Properties predicted by machine learning for real and hypothetical materials (not first-principles results):

[ML-r²SCAN] Ag1 Al2 Li1 Se4 [I-4]: average electron effective mass = 0.24 m_0
[ML-r²SCAN] Ba1 Gd1 Li1 S3 [Cmcm]: average electron effective mass = 0.6 m_0
[ML-r²SCAN+rVV10] Cs2 Gd1 I6 Na1 [Fm-3m]: average electron effective mass = 11 m_0
[ML-r²SCAN+rVV10] C8H6Br4 [P-1]: average electron effective mass = 2.6 m_0